Estimates, from a fitted model

For each compound: ML-estimated energy gap [electron volts]; ML-estimated Debye temperature [kelvin]; ML-estimated highest phonon frequency [cm^-1]
Li$_{2}$Pd$_{0.95}$Ba$_{0.05}$O$_{2}$, 1.72 430 616
Sc$_{0.95}$Fe$_{0.05}$RhO$_{3}$, 1.81 500 666
CeSeI, 2.41 180 187
Pr$_{0.26}$Nd$_{1.74}$Se$_{3}$, 1.63 240 213
KFe(SeO$_{3}$)$_{2}$, 2.62 290 852
Cs$_{2}$ZnSn$_{3}$Te$_{8}$, 1.16 130 220
AgYGeS4, 2.61 260 411
Zr$_{3}$H$_{9}$ClO, 3.21 440 1963
NaGaSe$_{2}$, 2.93 210 262
KTa$_{3}$Mo$_{2}$O$_{12}$, 1.90 390 930
GdNdO$_{3}$, 5.33 390 592
Cd$_{2}$Si, 0.51 270 208
ZnW$_{0.7}$Mo$_{0.3}$O$_{4}$ [#13], 3.30 380 912
Ag$_{2}$WSe$_{4}$, 1.64 140 301
PtSe0.4O1.6, 1.86 250 728
Al0.99Ga0.01As0.01P0.99, 2.47 530 455